La2PtAs2 (P63/mmc) was studied in ML-r²SCAN, where its estimated band gap equals 0.00 eV.
The (170) surface plane of PrCrGa$_{3}$ (Cmcm) was studied in ML-r²SCAN, where its work function equals 3.88 eV.
Within ML-r2SCAN with HSE06's shift, melt-quenched amorphous (TeO$_{2}$)$_{0.594}$(Lu$_{2}$O$_{3}$)$_{0.212}$(SiO$_{2}$)$_{0.194}$ (remark: a learned potential made the glass; this method failed a lab check) is found to have an estimated Tauc gap of 3.92 eV.
cubic GaSb (100) covered by MoSi2-type TaNi$_{2}$ (001) was studied in ML-r2SCAN+rVV10 (remark: this method failed a lab check), where its work of separation equals 2.92 J/m².
Within ML-r²SCAN, the (010) surface plane of Nb$_{3}$CSe (Cmcm) is found to have a work function of 4.11 eV.
Ba$_{8}$Y$_{3}$Nb$_{3}$CuAgO$_{22}$ (P4/mmm) was studied in ML-r2SCAN0 (remark: without LO-TO splitting), where its top optical phonon equals 840 cm-1.
melt-quenched amorphous (Al$_{2}$O$_{3}$)$_{0.61}$(Sc$_{2}$O$_{3}$)$_{0.39}$ was studied in an ML model of a learned potential, where its density equals 3.33 g/cm³.
Within ML-r2SCAN+rVV10, the Ag_Ac–Ac_Ag double antisite in AcAgSe$_{2}$ (P2$_{1}$/c) (charge: 0) is found to have an energy to exchange two nearby atoms of 2.43 eV.
The (201) surface plane of Ba$_{3}$Al$_{3}$N$_{5}$ (P2$_{1}$3) was studied in ML-r²SCAN, where its surface energy equals 0.95 J/m2.
the C49 ZrSi$_{2}$ (010)/tetragonal Cu$_{2}$CdSiTe$_{4}$ (110) interface was studied in ML-r2SCAN+rVV10 with HSE06 band edges (remark: this method failed a lab check), where its electron barrier equals 0.57 eV.
The point defect La$_{\mathrm{Ca}}$ in BaCa$_{2}$(CO$_{3}$)$_{2}$F$_{2}$ (Cmcm) (in the growth that favours it most) was studied in ML-r2SCAN with HSE06 band edges (remark: further charges may be stable), where its formation energy with Fermi level in mid gap equals 0.45 eV.
bilayer GeF4 was studied in ML-r2SCAN+rVV10 (remark: this method failed a lab check), where its work of separation equals 0.318 J/m².